Estimates, from a fitted model

Columns: ML-estimated heat of formation [eV/atom]; ML-estimated volume per atom [Å^3]; ML-estimated indentation hardness [GPa]
Cd2N6 0.53, 14.7, 1.8
Sr3Ce4Te5O16 -2.6, 16.7, 5.1
ZnH2Cl2O7 -0.51, 12.2, 1.7
Li2Os4O9 -1.3, 10.7, 9
Zr0.99Si0.01H1.96 -0.58, 9.1, 5.7
La2ZrSe5 -2.0, 25, 2.8
Zr5Se8 -1.6, 23, 3.2
Cu5S3 -0.26, 15.5, 1.0